Crystal	Functional	Remark	Result
interface of In0.4375Ga0.5625As0.0625P0.9375 with Al0.5Ga0.5As0.9375Sb0.0625, strained to InP (001)	ML-HSE06 with spin–orbit coupling	this method failed a lab check	hole barrier from In0.4375Ga0.5625As0.0625P0.9375 into Al0.5Ga0.5As0.9375Sb0.0625 -0.2 eV
interface of In0.125Al0.125Ga0.75As with GaP0.4375As0.5625, strained to ZnS0.4375Se0.5625 (110)	ML-HSE06 with spin–orbit coupling	this method failed a lab check	hole barrier from In0.125Al0.125Ga0.75As into GaAs0.5625P0.4375 0.3 eV
interface of Ga0.875In0.125As with GaP0.625As0.375, strained to GaAs (110)	ML-HSE06 with spin–orbit coupling	this method failed a lab check	hole barrier from In0.125Ga0.875As into GaAs0.375P0.625 0.3 eV
Si0.15625Ge0.84375/Sn on Si0.5Ge0.5(001)	ML-HSE06 with spin–orbit coupling	this method failed a lab check	hole barrier from Si0.15625Ge0.84375 into Sn -0.2 eV
In0.5Al0.1875Ga0.3125As/In0.3125Al0.6875As on In0.3125Al0.6875As(001)	ML-HSE06 with spin–orbit coupling	this method failed a lab check	hole barrier from In0.5Al0.1875Ga0.3125As into In0.3125Al0.6875As 0.3 eV
interface of In0.625Al0.375As0.25P0.75 with Ge0.9375Si0.0625, strained to GaAs (001)	ML-HSE06 with spin–orbit coupling	this method failed a lab check	hole barrier from In0.625Al0.375As0.25P0.75 into Si0.0625Ge0.9375 -0.9 eV
interface of GaSb0.375As0.625 with Al0.5Ga0.5As0.5Sb0.5, strained to In0.375Al0.625As (001)	ML-HSE06 with spin–orbit coupling	this method failed a lab check	hole barrier from GaAs0.625Sb0.375 into Al0.5Ga0.5As0.5Sb0.5 0.2 eV
interface of Al0.5In0.5As with In0.4375Al0.5625As0.4375Sb0.5625, strained to GaSb (001)	ML-HSE06 with spin–orbit coupling	this method failed a lab check	hole barrier from In0.5Al0.5As into In0.4375Al0.5625As0.4375Sb0.5625 -0.3 eV
interface of ZnTe with In0.5Ga0.5As0.875P0.125, strained to InP (001)	ML-HSE06 with spin–orbit coupling	this method failed a lab check	hole barrier from ZnTe into In0.5Ga0.5As0.875P0.125 0.1 eV
interface of ZnSe0.75S0.25 with Ga0.3125In0.6875P, strained to In0.96Ga0.04P (001)	ML-HSE06 with spin–orbit coupling	this method failed a lab check	hole barrier from ZnS0.25Se0.75 into In0.6875Ga0.3125P -0.4 eV
interface of Mg0.25Zn0.75Se with Si, strained to Si0.1875Ge0.8125 (001)	ML-HSE06 with spin–orbit coupling	this method failed a lab check	hole barrier from Zn0.75Mg0.25Se into Si -1.0 eV
interface of In0.4375Al0.5625As0.8125Sb0.1875 with In0.625Ga0.375As0.5Sb0.5, strained to GaAs0.0625Sb0.9375 (001)	ML-HSE06 with spin–orbit coupling	this method failed a lab check	hole barrier from In0.4375Al0.5625As0.8125Sb0.1875 into In0.625Ga0.375As0.5Sb0.5 -0.4 eV
interface of In0.5625Al0.3125Ga0.125As with Cd0.375Zn0.625Se, strained to In0.1875Al0.8125As (001)	ML-HSE06 with spin–orbit coupling	this method failed a lab check	hole barrier from In0.5625Al0.3125Ga0.125As into Zn0.625Cd0.375Se 0.8 eV
interface of Ga0.9375Al0.0625N with In0.0625Al0.0625Ga0.875N, strained to GaN (10−10)	ML-HSE06 with spin–orbit coupling	this method failed a lab check	hole barrier from Al0.0625Ga0.9375N into In0.0625Al0.0625Ga0.875N -0.1 eV
interface of InAs with Ga0.3125Al0.6875N, strained to GaN (0001)	ML-HSE06 with spin–orbit coupling	this method failed a lab check	hole barrier from InAs into Al0.6875Ga0.3125N 1.7 eV
interface of In0.3125Al0.25Ga0.4375As with InP0.6875As0.3125, strained to In0.8125Ga0.1875P (110)	ML-HSE06 with spin–orbit coupling	this method failed a lab check	hole barrier from In0.3125Al0.25Ga0.4375As into InAs0.3125P0.6875 0.0 eV
interface of Ga0.4375In0.5625Sb with ZnTe, strained to InAs0.6875P0.3125 (001)	ML-HSE06 with spin–orbit coupling	this method failed a lab check	hole barrier from In0.5625Ga0.4375Sb into ZnTe 1.0 eV
interface of InP0.0625As0.9375 with Al0.25Ga0.75As0.0625Sb0.9375, strained to InP (001)	ML-HSE06 with spin–orbit coupling	this method failed a lab check	hole barrier from InAs0.9375P0.0625 into Al0.25Ga0.75As0.0625Sb0.9375 -0.6 eV
interface of GaSb with In0.1875Al0.8125As0.375Sb0.625, strained to GaSb (001)	ML-HSE06 with spin–orbit coupling	this method failed a lab check	hole barrier from GaSb into In0.1875Al0.8125As0.375Sb0.625 0.5 eV
interface of Cd0.5Hg0.5Te with Cd0.625Hg0.375Te, strained to CdTe (110)	ML-HSE06 with spin–orbit coupling	this method failed a lab check	hole barrier from Hg0.5Cd0.5Te into Hg0.375Cd0.625Te 0.0 eV
interface of Ga0.625Al0.375As with Zn0.4375Cd0.1875Hg0.375S, strained to AlAs0.875P0.125 (001)	ML-HSE06 with spin–orbit coupling	this method failed a lab check	hole barrier from Al0.375Ga0.625As into Zn0.4375Cd0.1875Hg0.375S 0.9 eV
In0.8125Ga0.1875P/Al0.0625Ga0.9375As0.5Sb0.5 on InP(001)	ML-HSE06 with spin–orbit coupling	this method failed a lab check	hole barrier from In0.8125Ga0.1875P into Al0.0625Ga0.9375As0.5Sb0.5 -0.7 eV
interface of Cd0.625Zn0.375Se with Al0.1875Ga0.8125As0.3125Sb0.6875, strained to InP (001)	ML-HSE06 with spin–orbit coupling	this method failed a lab check	hole barrier from Zn0.375Cd0.625Se into Al0.1875Ga0.8125As0.3125Sb0.6875 -1.3 eV
interface of GaSb0.0625P0.9375 with Ga0.4375In0.5625As, strained to InP (001)	ML-HSE06 with spin–orbit coupling	this method failed a lab check	hole barrier from GaP0.9375Sb0.0625 into In0.5625Ga0.4375As 0.1 eV
interface of Ga0.875In0.125As with In0.1875Al0.0625Ga0.75As0.375P0.625, strained to GaAs0.625Sb0.375 (110)	ML-HSE06 with spin–orbit coupling	this method failed a lab check	hole barrier from In0.125Ga0.875As into In0.1875Al0.0625Ga0.75As0.375P0.625 0.2 eV
interface of In0.1875Ga0.8125As0.75P0.25 with AlAs, strained to GaAs (001)	ML-HSE06 with spin–orbit coupling	this method failed a lab check	hole barrier from In0.1875Ga0.8125As0.75P0.25 into AlAs 0.5 eV
interface of In0.625Al0.1875Ga0.1875P with Ga0.75In0.25As, strained to InP (001)	ML-HSE06 with spin–orbit coupling	this method failed a lab check	hole barrier from In0.625Al0.1875Ga0.1875P into In0.25Ga0.75As -0.5 eV
GaSb/In0.375Al0.625As0.8125Sb0.1875 on InAs(001)	ML-HSE06 with spin–orbit coupling	this method failed a lab check	hole barrier from GaSb into In0.375Al0.625As0.8125Sb0.1875 0.6 eV
interface of Zn0.9375Mg0.0625S0.5625Se0.4375 with Ga0.625In0.375As, strained to AlAs0.75P0.25 (001)	ML-HSE06 with spin–orbit coupling	this method failed a lab check	hole barrier from Zn0.9375Mg0.0625S0.5625Se0.4375 into In0.375Ga0.625As -1.4 eV
interface of Mg0.6875Hg0.3125S with GaAs, strained to GaAs (001)	ML-HSE06 with spin–orbit coupling	this method failed a lab check	hole barrier from Hg0.3125Mg0.6875S into GaAs -1.6 eV
interface of Hg0.0625Zn0.9375S0.6875Te0.3125 with Ga0.625In0.375P, strained to GaP (001)	ML-HSE06 with spin–orbit coupling	this method failed a lab check	hole barrier from Hg0.0625Zn0.9375S0.6875Te0.3125 into In0.375Ga0.625P 0.0 eV
interface of Al0.4375In0.5625P with Al0.875Ga0.125As0.8125Sb0.1875, strained to GaAs (001)	ML-HSE06 with spin–orbit coupling	this method failed a lab check	hole barrier from In0.5625Al0.4375P into Al0.875Ga0.125As0.8125Sb0.1875 -0.6 eV